Learned estimates of DFT results for real and hypothetical materials

Calculations on Cd2GeSiP4 (I-4, #82) with ML-DFT-r2SCAN yield a largest longitudinal e of 0.10 C/m².
Calculations on SrMgO2 (P3121) with ML-DFT-r2SCAN yield a largest longitudinal e of 0.91 C/m².
With ML-r2SCAN+rVV10 and r2SCAN, we obtain for Sr2MgBiAs (Cmc21) a largest longitudinal e of 0.42 C/m².
With ML-DFT-r2SCAN, we obtain for Cu4SnAs10 (R3m, #160) a largest longitudinal e of 0.27 C/m².
Calculations on Ag2HgSiS4 (I-42m, #121) with ML-DFT-r2SCAN yield a largest longitudinal e of 0.48 C/m².
With ML-DFT-r2SCAN, we obtain for Zn2GeSiP4 (I-4) a largest longitudinal e of 0.08 C/m².
Calculations on W3MoN6 (R3, #146) with ML-PBEsol+U yield a largest longitudinal e of 0.48 C/m².
Calculations on ZnMnTi2O6 (R3, #146) with ML-r2SCAN+U and HSE06 yield a largest longitudinal e of 0.56 C/m².
With ML-DFT-r2SCAN, we obtain for BaMgTiTe4 (P1, #1) a largest longitudinal e of 0.40 C/m².
Calculations on Cd2Sn2AsSb3 (C2, #5) with ML-r2SCAN+rVV10 and r2SCAN yield a largest longitudinal e of 0.08 C/m².
With ML-DFT-r2SCAN, we obtain for InAl3P4 (P-43m, #215) a largest longitudinal e of 0.03 C/m².
Calculations on Na2CdGeS4 (Pna21) with ML-DFT-r2SCAN yield a largest longitudinal e of 0.43 C/m².